# Predictions of a model fitted to DFT for known or invented materials (not first-principles results)

[ML-r²SCAN with HSE06's shift] amorphous Al71La29 oxide (remark: a learned potential made the glass; this method failed a lab check): estimated Tauc optical gap = 6.05 eV
[ML-r²SCAN+rVV10] BiAlCeK3Se6 in C2/m, No. 12: mh = 43 m_e
[ML-r²SCAN+rVV10 with HSE06 band edges] HgI2(001) [P4_2/nmc]/CuAlO2(10-10) [P6_3/mmc] stack: valence-band edge of HgI2 above that of CuAlO2 = -0.19 eV
[ML-r²SCAN with HSE06 band edges] NbPt2 on c-BN(001) (remark: this method failed a lab check): Ec − EF at the interface = 3.45 eV